* Ge10H8FNO2Se [P-1]: ML-r²SCAN+rVV10 mean electron mass 0.9 electron masses